# Output of a DFT surrogate (not first-principles results)

- interface of In0.1875Al0.8125As0.8125Sb0.1875 with AlP (substrate: GaAs(001)): ML-HSE06 + SOC (remark: this method failed a lab check) hole barrier from the first layer into the second 0.90 eV